Estimates, from a fitted model

If I recall correctly, Ca1 Ga1 K1 Se3 has an ML-estimated band gap of 2.81 eV.
Inset: AgIn₂.₇Ga₀.₃P₂Se₂; ML-estimated energy gap = 1.25 electronvolts.
SmZnAs₀.₀₈P₀.₉₂O (RT): ML-estimated band gap = 2.0 eV
In6 Rb2 Sn3 Te14 has an ML-estimated band gap E_g that is 0.9 eV.
The ML-estimated Debye temperature Θ_D of Nb19.43Mo0.97Ru5.7Ge3.9 is roughly 420 K.
In Si1 Ti3, ML-estimated melting point T_m is 2039 K.
Zr₂Al₀.₂₆Bi₀.₇₄C features an ML-estimated Young's modulus of 180 GPa.
We study Na3ZnSbS4 (P21/c), whose ML-estimated band gap is 2.56 eV.
Hint: Cd1 Lu1 Ni4 has an ML-estimated Debye temperature of 322 K.
In addition, the ML-estimated linear coefficient of thermal expansion of Ru₀.₉Rh₀.₁ is 7.3 10⁻⁶ K⁻¹.
Cu₂GeTe₀.₉₉S₀.₀₁Se₂ has an ML-estimated band gap of 0.78 eV at room temperature.
Nb1 Sn1 Sr1 sample notes — ML-estimated atomic volume should be 27.4 Å³ per atom.